Estimates from a network trained on simulations for known or invented materials (not first-principles results):

[ML-r2SCAN] Zn4CoSn3P16O48 [P1, #1]: distance to the next conduction band of its spin = 0.57 eV
[ML-r2SCAN+U] Sr3PbV12O32 [C2/m, #12]: distance to the next conduction band of its spin = 0.01 eV
[ML-r2SCAN+U] Sr3Sn2NiO9 [P-1, #2]: distance to the next conduction band of its spin = 0.64 eV
[ML-r2SCAN+U] Ra2AlNpO6 [I4/mmm, #139]: distance to the next conduction band of its spin = 0.04 eV
[ML-r2SCAN] Sn4TiIr2O10 [Cmc21, #36]: distance to the next conduction band of its spin = 0.03 eV
[ML-r2SCAN+rVV10] Rb4LaCeBi2S8 [P2/m, #10]: distance to the next conduction band of its spin = 0.15 eV
[ML-r2SCAN+U] Hg2TiV2O6 [C2/m, #12]: distance to the next conduction band of its spin = 0.21 eV
[ML-r2SCAN+U] monoclinic perovskite lanthanum vanadite: distance to the next conduction band of its spin = 0.00 eV
[ML-r2SCAN+U] UWO5 [P2221, #17]: distance to the next conduction band of its spin = 0.01 eV
[ML-r2SCAN+U] Tl2UBr6 [P-3m1, #164]: distance to the next conduction band of its spin = 0.03 eV
[ML-r2SCAN] GdHAs4O12 [P-1, #2]: distance to the next conduction band of its spin = 0.82 eV
[ML-r2SCAN+U+rVV10] AgNiIrF6 [P-31c]: distance to the next conduction band of its spin = 0.40 eV
[ML-r2SCAN+rVV10] K3NpSe2S3 [R-3m, #166]: distance to the next conduction band of its spin = 0.01 eV
[ML-r2SCAN+U] Rb2Cu2NiF6 [C2/m, #12]: distance to the next conduction band of its spin = 0.80 eV
[ML-r2SCAN+U] CaFeCoO(PO4)2 [Pm]: distance to the next conduction band of its spin = 0.03 eV
[ML-r2SCAN+U] Bi2Fe2O5 [I4/mmm, #139]: distance to the next conduction band of its spin = 0.73 eV
[ML-r2SCAN+U] Ba3CeMn2O9 [C2, #5]: distance to the next conduction band of its spin = 0.01 eV
[ML-r2SCAN+U] Tl3CoF6 [P2/m, #10]: distance to the next conduction band of its spin = 0.01 eV
[ML-r2SCAN] NiCuMg30O32 [P4/mmm, #123]: distance to the next conduction band of its spin = 2.74 eV
[ML-r2SCAN] Cu3GeO2(PO4)2 [P21/m, #11]: distance to the next conduction band of its spin = 0.01 eV
[ML-r2SCAN+U] Sr2CoSbS6 [C2/m, #12]: distance to the next conduction band of its spin = 0.16 eV
[ML-r2SCAN+rVV10] C24H24O18Eu2 [P-1, #2]: distance to the next conduction band of its spin = 0.03 eV
[ML-r2SCAN] RaCu(CO3)2 [C2/c, #15]: distance to the next conduction band of its spin = 0.02 eV
[ML-r2SCAN+U] Mn(SO4)Br [C2/c]: distance to the next conduction band of its spin = 0.14 eV